Machine-learning estimates, not calculations

* Heusler Co<sub>2</sub>MnSn(100) grown on cubic BaO(100): ML-estimated r2SCAN+rVV10 (remark: this method failed a lab check: work of separation) ideal work of separation (W<sub>sep</sub>) 1.37 J/m²
* cubic LaPb<sub>3</sub>(111) grown on rhombohedral RbYS<sub>2</sub>(0001): ML-estimated r2SCAN+rVV10 (remark: this method failed a lab check: work of separation) ideal work of separation (W<sub>sep</sub>) 0.24 J/m²
* P4/nmm ZrSiS(001) on P63/mmc MoTe2(0001): ML-estimated r2SCAN+rVV10 (remark: this method failed a lab check: work of separation) ideal work of separation (W<sub>sep</sub>) 0.32 J/m²
* hexagonal Hf<sub>5</sub>Si<sub>3</sub>(10-11) grown on rhombohedral Y<sub>2</sub>C(0001): ML-estimated r2SCAN+rVV10 ideal work of separation (W<sub>sep</sub>) 2.35 J/m²